# Estimates from a network trained on simulations (not calculations)

[ML-r2SCAN] (0001) hexagonal Zr9Al2B3N17 surface (P-6): ionization energy = 5.39 eV